Estimates, from a fitted model

# ML-estimated volume per atom [Å³]
Co2H4C10SO7 = 13.43
GaBr = 28.2
KSnPHO4F = 14.30
monoclinic FeTa2H8S4N4 (C2/c) = 13.34
IrC3Te3O12F3 = 13.65
Ca2Ge3HLiO9 = 12.08
KAs2 = 30.8
Ba5Co4O12 = 14.42